Estimated by a model fitted to DFT

estimated HSE06 gives the first-neighbour pair formed by In occupying one Al site and C occupying one Al site in α-Al2O3 (space group R-3c) a complex binding energy with E_F at mid-gap of 0.42 eV.
estimated HSE06 gives the first-neighbour pair formed by substitutional Mg on the In site and the In_O substitutional defect in bixbyite In2O3 a neutral complex dissociation energy of 2.77 eV.